Estimates, from a fitted model

Columns: ML-estimated incompressibility [GPa]; ML-estimated Debye characteristic temperature [K]; ML-estimated average atomic volume [Å³]; ML-estimated formation enthalpy [eV atom⁻¹]; ML-estimated coefficient of thermal conductivity [W/(m K)]
Cd3As0.9P1.1 61, 207, 24, -0.20, 1.79
Ba2CaCu2(BiO4)2 65, 300, 15.4, -1.9, 1.59
Mg0.62Fe0.38O 158, 672, 9.7, -2.5, 7.8
Zr3Ge4 127, 396, 18.4, -0.8, 10.5
BaCa3Si2 36.7, 295, 30, -0.52, 1.47
Gd2Te5O13 61, 286, 14.9, -1.9, 1.27
BaGeSe3 27.8, 183, 30, -1.2, 0.71
FeMgSeO4 79, 438, 12.6, -1.8, 2.88
GdLaO3 135, 384, 15.5, -3.8, 2.12
Ir0.6Co0.4O2 248, 452, 10.4, -1.0, 28.8
Y5V4.75Ti0.25O17.05 192, 548, 11.4, -3.2, 2.53
Ni6NbEu2Dy3O15 157, 415, 11.8, -2.6, 2.71
Zn2Rh 129, 325, 14.5, -0.40, 47.8
Al1.002Fe0.0029La0.0001HO2 151, 988, 7.2, -2.6, 10.9
EuPdTe3Y 44.4, 170, 29, -1.4, 1.02
MoZnI2O9 33.6, 258, 14.5, -1.1, 1.06
Na2Se3 21.4, 201, 25, -0.77, 1.03
Ag2MgSrAs2O8 83, 356, 13.3, -1.9, 1.53
Ga0.28TeMg0.72 36.2, 191, 32, -0.9, 2.35
Hg2Ba2As2S7 31.2, 184, 27, -0.9, 0.62
Er0.8Dy0.2 42.9, 183, 31, -0.09, 9.0
Sn4YbSr2As5 51, 219, 26, -0.71, 1.39
Au0.11C0.89Te2 16.5, 135, 29, 0.58, 2.10
Pd3Sn12Gd 72, 217, 23, -0.40, 12.8